Source of all values: a machine-learned model estimating the named method's output, not calculations or measurements. Some random noise has been added.

System: a substitutional gold impurity at the gallium site adjacent to a substitutional bromine impurity at the arsenic site in CuAu-type InGaAs2 (ordered alloy structure); functional: estimated DFT-HSE06; pair binding energy (energy cost of separating the pair) for neutral defects: about 1.7 eV.
Turning to the (Nb(Si) + Ga(Si)) complex in Si, the estimated DFT-HSE06 binding energy Eb (isolated defects minus complex) for neutral defects amounts to about 0.8 eV.
The estimated DFT-r2SCAN number for the bulk-to-interface transfer energy (dopant energy at the best interface site minus that in the semiconductor) of an extra Mo atom between lattice sites at the plane of contact between ErAs (rock salt) and Ge (110) (remark: an idealized interface) is -2.76 eV.
Entry for an interstitial Mo atom trapped by the vacancy-centred ZnV cluster in diamond-cubic Ge (Fd-3m): estimated DFT-HSE06 trapping energy (energy released when the neutral cluster binds one more neutral interstitial) = 2.7 eV.
The estimated DFT-HSE06 result for the binding energy (positive if they attract) (between neutral defects) of the Sr–Zn complex (Sr_Si–Zn_Si) in zinc blende SiGe (ordered mixed crystal) is 0.9 eV.
If you need the relaxed adhesion energy (work per area to split the interface, minimized over which surface keeps the impurity) for the La (001)/GaN (11-20) boundary decorated with a sheet density of 1.3e15 C atoms per cm² (remark: this method failed its lab check), estimated r²SCAN+rVV10 gives 1.34 J/m^2.
With the estimated DFT-r2SCAN functional, the relaxed separation work for the Ni (111)/RuO2 (100) boundary decorated with a sheet density of 1.8e14 N atoms per cm² (remark: not checked against measurements) works out to 2.03 J/m^2.
For a system consisting of the interface between Pd (111) and IrO2 (110) containing F at 12.5 atoms per nm² (remark: not checked against measurements), the estimated DFT-r2SCAN relaxed work of adhesion is 1.4 J/m^2.
Method: estimated DFT-r2SCAN; property: bulk-to-interface transfer energy (dopant energy at the best interface site minus that in the semiconductor); structure: Bi on a host lattice site at an interface site in the Ta2Si/SiGe (100) stack (remark: an idealized interface); value: -0.5 eV.
The binding energy E_b (neutral defects, positive = bound) that estimated DFT-HSE06 assigns to the H(O)-Sb(O) associate in ceria (cerium(IV) oxide) is 0.0 eV.
Within estimated r²SCAN+rVV10, the work of separation (relaxed, with the impurity staying on whichever surface gives the lower energy) for Ag (001) on SnO2 (101) with C at an areal density of 12.9 nm^-2 where the two meet (remark: this method failed a lab check: a work of adhesion's change between two substrates) comes to 0.7 J/m^2.
For reference, the estimated DFT-HSE06 complex binding energy (positive means attraction) for neutral defects for a nearest-neighbor Cr_{i}–Mn_{i} pair in tetragonal SrTiO3 is about 2.7 eV.
Estimated DFT-r2SCAN | one Al atom in an interstitial position at the interface that SiGe3 (001) forms with ZrO1.71N0.19 (remark: an idealized interface; a learned potential made the glass) | interface segregation energy (lowest-energy interface site minus semiconductor bulk site) | about -4.8 eV
With estimated DFT-HSE06, the Eb (neutral defects, positive = bound) for S on O's site next to interstitial S in α-quartz SiO2 (P3221) is 0.4 eV.
The estimated DFT-HSE06 result for the binding energy (positive if they attract) (between neutral defects) of Mo on Ge's site next to interstitial Ni in diamond-cubic Ge (Fd-3m) is 1.2 eV.
Density functional theory with estimated DFT-HSE06 puts the binding energy (positive if they attract) (between neutral defects) for the Bi_Ge-Br_Ge associate in diamond-cubic Ge at 1.41 eV.
